Estimates for ideal, clean interfaces

According to estimated r²SCAN+rVV10, Pm-3m TiRe(100) on Fm-3m LiI(100) (remark: this method failed a lab check: work of separation) has a work of separation W_sep of 0.8 J/m^2. According to estimated r²SCAN+rVV10, Pnma PdSi(111) on R-3m Y2C(0001) has a work of separation W_sep of 3 J/m^2. At the estimated r²SCAN+rVV10 level, ZnSnF6(01-12) on a NaHF2(11-20) substrate shows a work of separation W_sep of 0.8 J/m^2. At the estimated r²SCAN+rVV10 level, Pmmn Cu3Sn(001) on Immm Sr2PdO3(001) (remark: this method failed a lab check: work of separation) shows a work of separation W_sep of 0.7 J/m^2.